ML-r2SCAN+rVV10, quasi-harmonic to first order gives Zr4Al2S in I-42d an average linear CTE at 300 K (r2SCAN) of 8.3 ×10⁻⁶ K⁻¹.